Estimates for ideal, clean interfaces

P-3m1 Ta2C(01-11) on P-6m2 TaN(10-11)
functional: ML-r²SCAN+rVV10
work of separation: 3.96 J/m²

Fd-3m NdPt2(110) on P63/mmc Ti2GaC(0001)
functional: ML-r²SCAN+rVV10
work of separation: 4.26 J/m²

Pnma Ni3B(011) on F-43m AlSb(110)
functional: ML-r²SCAN+rVV10
remark: this method failed a lab check: work of separation
work of separation: 2.65 J/m²

Pm-3m TmAu(111) on Fm-3m Na2Se(111)
functional: ML-r²SCAN+rVV10
remark: this method failed a lab check: work of separation
work of separation: 1.07 J/m²

Fddd InOF(101) on Pnnm CaCl2(100)
functional: ML-r²SCAN+rVV10
work of separation: 0.82 J/m²

CuZn(110) on Nb-terminated Nb2AlC(0001)
functional: ML-r²SCAN+rVV10
remark: this method has passed no lab check, and failed one on pairs that react
work of separation: 4 J/m²

P63mc Ru7B3(10-10) on R-3m NaScO2(10-14)
functional: ML-r²SCAN+rVV10
remark: this method failed a lab check: work of separation
work of separation: 1.15 J/m²

Pm-3n Mo3Ga(111) on Pbcn MgTe2O5(010)
functional: ML-r²SCAN+rVV10
remark: this method failed a lab check: work of separation
work of separation: 2.15 J/m²

Pt(001) on Si-terminated Mo5Si3(110)
functional: ML-r²SCAN+rVV10
remark: this method has passed no lab check, and failed one on pairs that react
work of separation: 4.42 J/m²

La(111) on B-ended W2B(001) (CuAl2 structure)
functional: ML-r²SCAN+rVV10
remark: this method has passed no lab check, and failed one on pairs that react
work of separation: 3.06 J/m²

I41md NbP(103) on I4/mmm OsAl2(101)
functional: ML-r²SCAN+rVV10
remark: this method failed a lab check: work of separation
work of separation: 2.71 J/m²

P63/mmc NiAs(10-11) on I-42d CuInSe2(110)
functional: ML-r²SCAN+rVV10
remark: this method failed a lab check: work of separation
work of separation: 1.29 J/m²

Al(111) on PdCoO2(01−12)
functional: ML-r²SCAN+rVV10
remark: this method has passed no lab check, and failed one on pairs that react
work of separation: 2.57 J/m²

I4/mcm Zr2Ni(101) on Fm-3m NiSi2(111)
functional: ML-r²SCAN+rVV10
work of separation: 4.11 J/m²

Fd-3m LiZn(100) on P41212 Ti5Si4(001)
functional: ML-r²SCAN+rVV10
work of separation: 2.39 J/m²

I4/mmm SrGa4(112) on P4/nmm HfSiS(001)
functional: ML-r²SCAN+rVV10
work of separation: 0.54 J/m²

C2/m CuAl(001) on R-3c Zr3O(10-11)
functional: ML-r²SCAN+rVV10
work of separation: 3.22 J/m²

P4/nmm BiOI(001) on Pnnm In4Se3(100)
functional: ML-r²SCAN+rVV10
work of separation: 0.32 J/m²

Im-3m Ir3Ge7(100) on Fm-3m CsF(100)
functional: ML-r²SCAN+rVV10
remark: this method failed a lab check: work of separation
work of separation: 0.47 J/m²

Fm-3m Ca(111) on P6/mmm LaZn5(10-10)
functional: ML-r²SCAN+rVV10
work of separation: 1.81 J/m²

I41/a SrWO4(101) on P-31m CdAs2O6(10-10)
functional: ML-r²SCAN+rVV10
work of separation: 0.64 J/m²

P63/m LaBr3(10-10) on P41212 TeO2(110)
functional: ML-r²SCAN+rVV10
work of separation: 0.5 J/m²

Fd-3m Si(100) on R-3m NaErS2(10-14)
functional: ML-r²SCAN+rVV10
work of separation: 1.17 J/m²

P-3m1 ThCu2P2(0001) on 4H SiC(0001)B
functional: ML-r²SCAN+rVV10
work of separation: 1.78 J/m²

R-3m Bi2Te2S(0001) on P63/mmc Sc2O2S(0001)
functional: ML-r²SCAN+rVV10
work of separation: 0.23 J/m²

Fm-3m Pt(111) on Fm-3m MgSe(100)
functional: ML-r²SCAN+rVV10
remark: this method failed a lab check: work of separation
work of separation: 1.32 J/m²

Pnma TiSi(110) on C2/m NbSb2(20-1)
functional: ML-r²SCAN+rVV10
work of separation: 1.73 J/m²

Pm-3m LuMg(111) on F-43m CdSe(111)A
functional: ML-r²SCAN+rVV10
remark: this method failed a lab check: work of separation
work of separation: 2.25 J/m²

P6/mmm FeSn(0001) on Fd-3m Ti2C(111)
functional: ML-r²SCAN+rVV10
work of separation: 4.16 J/m²

P4/mmm Sr2Nb5O9(001) on P21/c MoO2(010)
functional: ML-r²SCAN+rVV10
work of separation: 2.06 J/m²

P42/mnm ZnF2(100) on Pm-3m LaAlO3(110)
functional: ML-r²SCAN+rVV10
work of separation: 2.07 J/m²

Cmc21 MoP2(010) on Pmmn TaNi3(001)
functional: ML-r²SCAN+rVV10
work of separation: 3.25 J/m²